Estimates, from a fitted model

For each compound: ML-estimated a-axis lattice constant [angstroms]; ML-estimated thermal conductivity λ [W/(m K)]
NbIr0.85Pd0.15 (P4/mmm, no. 123) 2.97, 29
CaFe2Sn2 (I4/mmm, no. 139) 4.33, 5.9
La2ZnS4 (Fd-3m, no. 227) 11.0, 1.6
Mn0.9Au0.1Co2Ge2 (I4/mmm, no. 139) 4.86, 7.5
RbMnAlF6 (P321, no. 150) 8.2, 1.8
P31c BaSmNi4O7 6.8, 2.1
Pr2Ti2Se2S0.5O4.5 (I4/mmm, no. 139) 3.92, 2.0
Ce2Zr9FeSn2 (P4/nmm, no. 129) 9.3, 1.7
CoFeMnSb (F-43m, no. 216) 6.03, 17
ErY3(BiO3)4 (R32, no. 155) 9.2, 1.2
Sr4Mn3MoO12 (Pm-3m, no. 221) 4.36, 2.5
LaNO4 (I41/amd, no. 141) 6.6, 3.4
Pd5P2 (P63cm, no. 185) 8.5, 14
Cs2SnF6 (P-3m1, no. 164) 6.5, 1.7
ErBiPt (F-43m, no. 216) 6.7, 2.6
PrB2Rh2O (I4/mmm, no. 139) 4.38, 13
CaMgAsF (P4/nmm, no. 129) 4.14, 3.5
CsMgP (P4/nmm, no. 129) 4.53, 2.6
Ba5In4As5 (P4nc, no. 104) 8.6, 1.0
BaSn12Pt4 (Im-3, no. 204) 9.4, 10
Co0.69Rh2.31O4 (Fd-3m, no. 227) 8.1, 9
V0.1Ti0.9 (Im-3m, no. 229) 6.3, 11
P213 IBi3O8 7.8, 1.1
Cs2Na0.95Li0.05LaF6 (Fm-3m, no. 225) 9.4, 0.9